Predictions of a model fitted to DFT for materials that may not exist (not simulated directly).

1. Ti₂YPd₃ intermetallic (P4/mmm): ML-DFT-r2SCAN (remark: probably metallic, and in good metals electrons carry most of the heat) minimum lattice thermal conductivity κ_min 0.732 W/m·K
2. tungsten cobalt boride W₂Co₂₁B₆ (Fm3̄m): ML-DFT-r2SCAN (remark: probably metallic, and in good metals electrons carry most of the heat) minimum lattice thermal conductivity κ_min 1.64 W/m·K
3. Cu6AlGe (Pmm2): ML-DFT-r2SCAN (remark: probably metallic, and in good metals electrons carry most of the heat) minimum lattice thermal conductivity κ_min 1.10 W/m·K
4. Be₄N₂Te (Cmcm): ML-DFT-r2SCAN minimum lattice thermal conductivity κ_min 1.72 W/m·K